Estimates, from a fitted model

For each compound: ML-estimated band gap [eV]; ML-estimated Debye temperature Θ_D [K]
SrS4As2O16, 5.34, 312
SrInFO2, 4.21, 385
Bi0.95Sb0.05Br3 (P21/c), 2.56, 114
C4H6Se4Pd, 1.91, 175
cobalt copper iron oxide CoCu0.6Fe1.4O3, 1.40, 431
Al2S2.8Te0.2, 3.45, 345
Mg2Ga1.3In0.7Se3Te2, 2.05, 200
RbVSiO5, 2.51, 435
Li2NiGe3S8, 2.20, 288
ZrGa2O5, 4.84, 535
Sr0.1Pb0.9Se, 0.43, 174
lead manganese sulfide Pb0.95Mn0.05S, 0.62, 187
LiZnPSe4, 2.42, 221
HgH5CCl2.05Br0.95N2, 3.54, 161
Sr2FeCl2O2, 2.54, 309
SH6AuV5N3O, 1.03, 442
bismuth nitride BiN, 0.41, 239
Ce3Cr3Ir2Se13, 0.56, 230
Rb2ZrI6, 2.17, 111
CoH12SeO10, 3.80, 353
Mg3SeS6, 2.67, 375
HgO3Pt (Pnma), 1.46, 257
Sn0.92Ge0.08Se, 0.84, 191
GdGa(SbO4)2, 3.62, 456